A fitted model's guesses for real and hypothetical materials (not simulated directly):

With ML-r²SCAN, we obtain for the (010) surface of Ra2CaTi2O7 (space group Fmm2) an ionization energy of 3.23 eV.